Estimates from a network trained on simulations for real and hypothetical materials (not calculations):

Crystal & Theory & Remark & Separation work [J m⁻²] \\
\hline
film of MoO2(10-1) [P21/c] on ThTe(110) [Pm-3m] & ML-r2SCAN+rVV10 & this method failed a lab check & 2.4 \\
film of Zn(0001) [P63/mmc] on SrNbO3(010) [Pnma] & ML-r2SCAN+rVV10 & this method failed a lab check & 1.3 \\
film of Ba3SiO5(112) [I4/mcm] on TiO2(110) [P42/mnm] & ML-r2SCAN+rVV10 & this method failed a lab check & 0.9 \\
Pnma GaO2H(100) on I-42d CuGaSe2(110), fit 2 & ML-r2SCAN+rVV10 & this method failed a lab check & 0.4 \\
film of ScPt(110) [Pm-3m] on BP(111)B [F-43m] & ML-r2SCAN+rVV10 & this method failed a lab check & 2.7 \\
film of SrTe(100) [Fm-3m] on Ge(110) [Fd-3m] & ML-r2SCAN+rVV10 & this method failed a lab check & 0.5 \\
film of YSe(100) [Fm-3m] on PbSe(100) [Fm-3m] & ML-r2SCAN+rVV10 & this method failed a lab check & 0.9 \\
Fm-3m Au(111) on Fm-3m KCl(100) & ML-r2SCAN+rVV10 & this method failed a lab check & 0.4 \\
Fm-3m Cu(100) on I4/mmm Sr4P2O(001), fit 2 & ML-r2SCAN+rVV10 & this method failed a lab check & 1.2 \\
film of Ca4As2O(001) [I4/mmm] on Cu2CdSnTe4(101) [I-42m] & ML-r2SCAN+rVV10 & this method failed a lab check & 0.8 \\
film of AlInAs2(100) [P-4m2] [zincblende (110)] on ZnO(11-20) [P63mc], fit 2 & ML-r2SCAN+rVV10 & this method failed a lab check & 1.3 \\
film of Ta6S(001) [C2/c] on Nb4AlC3(0001) [P63/mmc] & ML-r2SCAN+rVV10 & this method failed a lab check & 4.4 \\
Pnnm PtO2(110) on P-3m1 CaCd2As2(0001) & ML-r2SCAN+rVV10 & this method failed a lab check & 1.8 \\
film of Be(0001) [P63/mmc] on SiC(110) [F-43m] & ML-r2SCAN+rVV10 & this method failed a lab check & 2.9 \\
film of LaH2(111) [Fm-3m] on V2O5(001) [P21/m] & ML-r2SCAN+rVV10 & this method failed a lab check & 3.3 \\
Immm LiC(101) on R-3m AgScO2(01-12) & ML-r2SCAN+rVV10 & this method failed a lab check & 0.8 \\
film of RuO2(100) [P42/mnm] on Si(110) [Fd-3m], fit 2 & ML-r2SCAN+rVV10 & this method failed a lab check & 3.8 \\
film of Zn2SiO4(21-31) [R-3] on Na2PtO2(011) [Immm] & ML-r2SCAN+rVV10 & this method failed a lab check & 1.6 \\
R-3m Al4C3(0001) on P-3m1 Sm2O2Se(01-11), fit 2 & ML-r2SCAN+rVV10 & this method failed a lab check & 0.9 \\
film of YSi(111) [Cmcm] on Ca3SnO(110) [Pm-3m] & ML-r2SCAN+rVV10 & this method failed a lab check & 0.9 \\
P63/mmc Cr2AlC(0001) on P4/mmm Ba2Nb5O9(001) & ML-r2SCAN+rVV10 & this method failed a lab check & 2.3 \\
Pnma SrCO3(100) on P63/mmc Sr(0001) & ML-r2SCAN+rVV10 & this method failed a lab check & 0.9 \\
film of SiC2N4(111) [Pn-3m] on WS2(0001) [P63/mmc] & ML-r2SCAN+rVV10 & this method failed a lab check & 0.4 \\
film of BaZrO3(100) [Pm-3m] on Zr(10-11) [P63/mmc], fit 2 & ML-r2SCAN+rVV10 & this method failed a lab check & 2.5 \\